Estimates, from a fitted model

# ML-estimated energy gap [eV]; ML-estimated bulk modulus [gigapascals]
AlTe2Tl: 1.27 23.0
Cl3La2: 0.89 36.9
Al2CuS4: 1.47 87
BiSBr0.89Cl0.11: 1.89 27.3
Al2MgP4Si: 2.35 86
CdO0.88F0.12: 2.71 135
Mn3K2S2: 1.32 31.5
CdCu2P2S6: 2.41 44.6